Crystal, Space group, Method, Remark, Result
MnTh2N4 (301) surface, I4/mmm, ML-r2SCAN, -, adsorption energy of OOH calculated with the r²SCAN functional 2.34 eV
Ba2SrY2Sb2PtO10, C2/m, ML-r2SCAN and HSE06, -, high-frequency dielectric constant ε_∞ 4.56
Li4Al4Ce2Nb4WO25, P1, ML-r2SCAN, -, static dielectric constant κ 33.7
PrHoTe2, R3m, ML-r2SCAN+rVV10, -, Drude plasma energy ħΩ_p 2.22 eV
"a-Al2O3 covered by Cd3Pb, interfacial oxygen 2 nm⁻²", -, ML-r2SCAN, a learned potential made the glass, ideal work of separation with unrelaxed surfaces 1.66 J/m2
Y in Pd at 600 K, -, ML-r2SCAN, -, ΔG_seg at grain boundaries -0.44 eV
non-crystalline 71HfO2·16.1La2O3·10.3Y2O3·2.6Al2O3, -, ML-r2SCAN+rVV10, a learned potential made the glass, mass density (ρ) 7.70 g/cm3
Sr2MgO2F2 (001) surface, I4/mmm, ML-r2SCAN+rVV10, -, ionization potential (IP) 3.79 eV